Estimated by a model fitted to DFT

RbLuS2(10-14) [R-3m]/Rb2Se(110) [Fm-3m] stack by ML-r²SCAN+rVV10 → work of interfacial separation 0.36 J/m^2
Bi2Ir2O7(100) [Fd-3m]/Ta2Se3(10-1) [P21/m] stack by ML-r²SCAN+rVV10 → work of interfacial separation 0.92 J/m^2
Nb4O5(100) [P42/nmc]/CaZn2As2(10-11) [P-3m1] stack by ML-r²SCAN+rVV10 (remark: this method failed a lab check: work of separation) → work of interfacial separation 1.57 J/m^2
Mo3Al2C(100) [P4132]/Ag2BaGeS4(001) [I-42m] stack by ML-r²SCAN+rVV10 (remark: this method failed a lab check: work of separation) → work of interfacial separation 2.23 J/m^2
film of CuPd(110) on Y2Si2O7(111) by ML-r²SCAN+rVV10 (remark: this method failed a lab check: a work of adhesion's change between two substrates) → work of separation (WoS) 0.9 J/m^2
YScO3(100) [Pnma]/Mg2Ge(110) [Fm-3m] stack by ML-r²SCAN+rVV10 → work of interfacial separation 1.28 J/m^2
Pm-3n W(110) on I4/mcm Fe2B(001) by ML-r²SCAN+rVV10 → work of interfacial separation 5.2 J/m^2
Ag(100) [Fm-3m]/RbCl(100) [Fm-3m] stack by ML-r²SCAN+rVV10 (remark: this method failed a lab check: work of separation) → work of interfacial separation 0.35 J/m^2
PdHg(110) [P4/mmm]/Nb3Pt(111) [Pm-3n] stack by ML-r²SCAN+rVV10 → work of interfacial separation 2.98 J/m^2
Pnnm FeAs2(101) on P4/nmm NaMgAs(001) by ML-r²SCAN+rVV10 → work of interfacial separation 0.67 J/m^2
La(100) [Fm-3m]/Nb4N5(100) [I4/m] stack by ML-r²SCAN+rVV10 → work of interfacial separation 3.3 J/m^2
NiTe2(0001) [P-3m1]/SrAg5(0001) [P6/mmm] stack by ML-r²SCAN+rVV10 → work of interfacial separation 1.3 J/m^2
Al5C3N(0001) [P63/mmc]/ZnTe(111)B [F-43m] stack by ML-r²SCAN+rVV10 → work of interfacial separation 0.46 J/m^2
SmRh(110) [Pm-3m]/AlInAs2(100) [P-4m2] [zincblende (110)] stack by ML-r²SCAN+rVV10 (remark: this method failed a lab check: work of separation) → work of interfacial separation 1.97 J/m^2
PdTe(10-10) [P63/mmc]/Ti3AlC(100) [Pm-3m] stack by ML-r²SCAN+rVV10 → work of interfacial separation 2.1 J/m^2
Pd20Te7(01-12) [R-3]/Ta2Ni(101) [I4/mcm] stack by ML-r²SCAN+rVV10 → work of interfacial separation 4.12 J/m^2
Ni3P(100) [I-4]/Li(110) [Im-3m] stack by ML-r²SCAN+rVV10 → work of interfacial separation 2.42 J/m^2
film of W(110) on Pd-terminated PdCoO2(0001) by ML-r²SCAN+rVV10 (remark: this method has passed no lab check, and failed one on pairs that react) → work of separation (WoS) 6.04 J/m^2
Ibam SiSe2(100) on Cmcm MgTi2O5(001) by ML-r²SCAN+rVV10 → work of interfacial separation 0.23 J/m^2
MoC(10-10) [P-6m2]/MgO(100) [Fm-3m] stack by ML-r²SCAN+rVV10 (remark: this method failed a lab check: work of separation) → work of interfacial separation 1.11 J/m^2
SiGe(110) [F-43m]/CdCl2(0001) [R-3m] stack by ML-r²SCAN+rVV10 → work of interfacial separation 0.2 J/m^2
SrMg2Sb2(0001) [P-3m1]/K3Bi(10-10) [P63/mmc] stack by ML-r²SCAN+rVV10 → work of interfacial separation 0.48 J/m^2
ScS(100) [Fm-3m]/VN(100) [Fm-3m] stack by ML-r²SCAN+rVV10 → work of interfacial separation 1.25 J/m^2
Pt(110) [Fm-3m]/Pd3Te2(010) [Cmcm] stack by ML-r²SCAN+rVV10 → work of interfacial separation 3.21 J/m^2
MnIr(110) [P4/mmm]/Ti3B4(001) [Immm] stack by ML-r²SCAN+rVV10 → work of interfacial separation 4.02 J/m^2
Ni(100) [Fm-3m]/FeNi3(111) [Pm-3m] stack by ML-r²SCAN+rVV10 → work of interfacial separation 4.28 J/m^2
NbSb2(001) [C2/m]/ZrB2(10-11) [P6/mmm] stack by ML-r²SCAN+rVV10 → work of interfacial separation 2.94 J/m^2
W(110) [Im-3m]/NbGa3(001) [I4/mmm] stack by ML-r²SCAN+rVV10 → work of interfacial separation 5 J/m^2
MoTe2(001) [P21/m]/4H SiC(10-10) stack by ML-r²SCAN+rVV10 (remark: this method failed a lab check: work of separation) → work of interfacial separation 0.52 J/m^2
Pnma NiSi(001) on Pm-3n Mo3Ga(110) by ML-r²SCAN+rVV10 → work of interfacial separation 5.22 J/m^2
HfB2(11-20) [P6/mmm]/Ni2B(101) [I4/mcm] stack by ML-r²SCAN+rVV10 → work of interfacial separation 4.53 J/m^2
NiSi2(111) [Fm-3m]/LuS(100) [Fm-3m] stack by ML-r²SCAN+rVV10 → work of interfacial separation 1.89 J/m^2